Machine-learning estimates for real and hypothetical materials (not first-principles results):

ML-r²SCAN with HSE06 band edges run on ScSbO3 in No. 160, O_i center, at the defect's most favorable μ limit (remark: further charges may be stable) finished: formation energy with Fermi level in mid gap = 1.24 eV
ML-r²SCAN with HSE06 band edges run on NaSr8Ag3Bi4Te4S12 in No. 5, Va_S center, at the defect's most favorable μ limit (remark: further charges may be stable) finished: formation energy with Fermi level in mid gap = 1.69 eV
ML-r²SCAN with HSE06 band edges run on RbSr2Mn3As4 in No. 72, Va_Mn center, at the defect's most favorable μ limit (remark: further charges may be stable) finished: formation energy with Fermi level in mid gap = 0.77 eV
ML-r²SCAN with HSE06 band edges run on K2LiEr3W6O24 in No. 7, Va_Li center, at the defect's most favorable μ limit (remark: further charges may be stable) finished: formation energy with Fermi level in mid gap = 0.81 eV
ML-r²SCAN with HSE06 band edges run on ordered AlSb0.125As0.875 in No. 216, Cr_Al center, at the defect's most favorable μ limit (remark: further charges may be stable) finished: formation energy with Fermi level in mid gap = 1.42 eV
ML-r²SCAN with HSE06 band edges run on Mg16Te2S17 in P-31m, Te vacancy, in the growth that favours it most (remark: further charges may be stable) finished: formation energy with Fermi level in mid gap = 0.07 eV
ML-r²SCAN with HSE06 band edges run on NaTaO3 in R-3, Na vacancy, in the growth that favours it most (remark: further charges may be stable) finished: formation energy with Fermi level in mid gap = 0.33 eV
ML-r²SCAN with HSE06 band edges run on ordered ZnGeSb0.5P1.5 in No. 5, Va_P center, at the defect's most favorable μ limit (remark: further charges may be stable) finished: formation energy with Fermi level in mid gap = 1.43 eV